| Formula | Symmetry | System | Theory | Remark | Result |
|---|---|---|---|---|---|
| Y6RhSe5 | C2/m | - | ML-DFT (r2SCAN) | - | plasma frequency 1.85 eV |
| CaGa$_2$O$_4$ | Cmcm | missing Ca atom, in the growth that favours it most | ML-r²SCAN with HSE06 band edges | further charges may be stable | formation energy with Fermi level in mid gap 1.43 eV |
| Y$_3$Ga$_3$CuSbTe$_{11}$ | P$\bar{3}$ | - | ML-DFT (r2SCAN) | - | bulk modulus 23.7 GPa |
| CeNi$_2$In (211) surface | Fm$\bar{3}$m | - | ML-DFT (r2SCAN) | - | work function 3.21 eV |
| DyRhNb | P-62m | - | ML-DFT (r2SCAN) | - | plasma frequency 2.95 eV |
| Cu(111)/MoSi-terminated Mo$_5$Si$_3$(110) stack | - | - | ML-r²SCAN+rVV10 | this method failed a lab check | work of separation 3.62 J/m² |
| SiO$_2$/HfO$_2$ (amorphous, oxide dipole layer with Ca/Ta = 50/50) | - | - | ML-DFT (r2SCAN) | a learned potential made the glass; this method failed a lab check; the HfO2 is largely crystalline | threshold shift -0.472 V |
| Y2Tl5Cr3Sn5Te20 | P4/mmm | Tl and Cr on each other's sites, charge: 0 | ML-r²SCAN+rVV10 | - | energy to exchange two nearby atoms 1.16 eV |
| AuZr6N4 | Cmcm | - | ML-DFT (r2SCAN) | - | estimated band gap 0.00 eV |
| CaNbNiN2 | P-1 | - | ML-DFT (r2SCAN) | - | plasma frequency 2.07 eV |
| S-Si-Ge glass (35 at.% Si and 9 at.% Ge, balance S) | - | - | ML-r²SCAN+rVV10 | a learned potential made the glass | density 2.19 g/cm³ |
| amorphous B20Se80 | - | - | ML-DFT (r2SCAN) | a learned potential made the glass | static dielectric constant 7.5 |
| In$_{0.125}$Ga$_{0.875}$As$_{0.8125}$P$_{0.1875}$/GaAs$_{0.3125}$P$_{0.6875}$ interface on a (001) GaAs substrate | - | - | ML-HSE06+SOC | this method failed a lab check | hole barrier from the first layer into the second 0.14 eV |
| Sr$_2$FeBi$_6$F$_{14}$ | Pmmm | - | ML-hybrid DFT (HSE06) | - | estimated band gap 0.50 eV |
| amorphous Ta41Al38La17Sb4 oxide | - | - | ML-hybrid DFT (HSE06) | a learned potential made the glass | estimated gap with tail states 5.05 eV |
| Zn$_{0.625}$Mg$_{0.375}$S/Hg$_{0.3125}$Mg$_{0.6875}$S$_{0.9375}$Te$_{0.0625}$ interface on a (001) ZnSe substrate | - | - | ML-HSE06+SOC | this method failed a lab check | electron barrier from the first layer into the second -0.91 eV |